# Properties predicted by machine learning for known or invented materials (not first-principles results)

ML-r2SCAN run on bcc Mo, dilute limit of Hf doping finished: E_sol relative to the pure solute element = -0.5 eV
ML-r2SCAN+U run on HfBe3Zn12Ni2O19 (Fd-3m) finished: α_V/3 at 300 K = 9 ppm/°C
ML-r2SCAN with hybrid band edges run on a-Zr₀.₈Y₀.₂O₁.₉/GaN (remark: a learned potential made the glass; this method failed a lab check) finished: electron barrier height = 1.4 eV
ML-r2SCAN, from the Fermi surface run on Ga₂Rh₃Ge (#65) finished: mean plasma energy ħω_p = 5.3 eV
ML-r2SCAN+rVV10 with HSE06 band edges run on orthorhombic P (010)/orthorhombic Sc₂S₃ (001) finished: valence band lineup (P measured from Sc₂S₃) = 1.0 eV
ML-r2SCAN+rVV10 run on ScF3 (Pnma) finished: electron effective mass m* = 7 m_0
ML-r2SCAN+rVV10 with HSE06 band edges run on tetragonal BaTiO₃ (100)/monoclinic ZnAs₂ (100) finished: valence band lineup (BaTiO₃ measured from ZnAs₂) = -2.8 eV
ML-HSE06 run on MnNiAc₂O₆ (#12) finished: predicted electronic band gap = 2.6 eV
ML-r2SCAN+rVV10 run on La3MgSn2 (Cmcm) finished: ΔH_f = -0.7 eV atom⁻¹
ML-r2SCAN run on Pb₅PuCaNa₂O₁₂ (#10), Na–Ca exchange defect, charge: 0 finished: swap energy ΔE_swap for two nearby atoms = 0.1 eV
ML-DD-RSH-CAM run on ZnHg₄As₂Br₄ (#82), point defect V_As (remark: further charges may be stable) finished: (+/0) defect level above the top of the valence band = 1.7 eV
ML-r2SCAN run on Rh₅Ru₃₅PdIr₇Y₈ (#123) finished: plasma frequency = 3.7 eV
ML-r2SCAN+rVV10 with HSE06 band edges run on trigonal MgBr₂ (0001)/orthorhombic Ca₃SiO (110), fit 2 finished: valence band lineup (MgBr₂ measured from Ca₃SiO) = -5.4 eV
ML-r2SCAN run on Ta₄BaO₆ (#123) finished: intrinsic resistivity at 300 K = 24 uOhm cm
ML-r2SCAN run on Sr8Fe12Si16IrRu3 (P3m1) finished: plasma frequency = 1.7 eV
ML-r2SCAN with HSE06 band edges run on IrGa on GaN(000-1) (remark: this method failed a lab check) finished: electron barrier height = 1.2 eV
ML-r2SCAN run on a-CoWB (atomic ratio Co:W:B = 67:10:23) (remark: a learned potential made the glass) finished: density (d) = 10.0 g/cm^3
ML-r2SCAN run on BaCdSe₂O₆ (#14) finished: electron effective mass m* = 2.6 m_0
ML-r2SCAN+rVV10 run on P42/mnm ZnF2(110) on Fm-3m PrN(100), fit 2 (remark: this method failed a lab check) finished: work of interfacial separation = 0.8 J/m2
ML-r2SCAN run on V₆Sr₄Ba₆O₂₅ (#1) finished: predicted electronic band gap = 3.5 eV
ML-PBEsol run on PdLa (#221), neutral point defect V_La, La-rich conditions finished: ΔE_f = 2.1 eV
ML-r2SCAN run on W₈Ti₄LiK₂O₂₄ (#2), (001) facet finished: E_vac − E_VBM = 2.9 eV
ML-r2SCAN+rVV10 with HSE06 band edges run on monolayer PdSe2 on Rh(100) (remark: this method failed a lab check) finished: electron barrier height = 1.0 eV
ML-r2SCAN+rVV10 with HSE06 band edges run on As₂Se₃ (#14), point defect Sb_Se (remark: further charges may be stable) finished: (0/-) defect level above the top of the valence band = 0.9 eV
ML-r2SCAN run on alpha-CoC₄N₆, neutral point defect V_Co, Co-rich conditions finished: ΔE_f = 3.5 eV
ML-r2SCAN+U run on LiMn3Al2O6(OH)6 (C2/m) finished: effective mass of holes = 7 m_0
ML-r2SCAN+rVV10 run on LiReO2F4 (P-421m) finished: electron effective mass m* = 21 m_0
ML-r2SCAN run on Sn₃Rh₄P (#12) finished: intrinsic resistivity at 300 K = 25 uOhm cm
ML-r2SCAN run on Ca2RuZn6 (P6/mmm) finished: ΔH_f = -0.2 eV atom⁻¹
ML-r2SCAN run on Zn₂Si₂PAs₃ (#5) finished: ε_s = 12
ML-r2SCAN run on VTi₂Si₂ (#127) finished: ΔH_f = -0.8 eV atom⁻¹
ML-HSE06 run on Al₂Cd₃Se₆ (#146), point defect Cdᵢ (remark: further charges may be stable) finished: (+/0) defect level above the top of the valence band = 2.1 eV